Wherever a method is named below, the value is a machine-learned estimate of what it would give, not a calculation or measurement. Some random noise has been added.

Q: What is the ML-HSE06 binding energy of the complex (neutral pair from neutral constituents, positive if bound) for the Y-Ta pair (YSi–TaSi) in silicon? A: 3.61 eV.
According to ML-HSE06, the complex binding energy for neutral defects (positive = bound) for B on Si's site next to interstitial Co in zinc-blende SiGe (F-43m, an ordered alloy) equals 1.29 eV.
Density functional theory with ML-HSE06 puts the E_bind (positive means attraction) for neutral pair from neutral constituents for Ru on Ge's site next to interstitial C in zinc-blende SiGe (F-43m, an ordered alloy) at 1.4 eV.
In the ML-HSE06 description of platinum in an interstitial position neighboring a substitutional hydrogen impurity (Pt_i–H_Ge) in diamond-cubic germanium (Fd-3m), the pairing energy (isolated defects minus complex) for neutral pair from neutral constituents is about 3.40 eV.
As for the Sn–Ti complex (Sn_Ge–Ti_Ge) in germanium, the pairing energy (neutral pair from neutral constituents, positive = bound) with ML-HSE06 comes out at 0.4 eV.
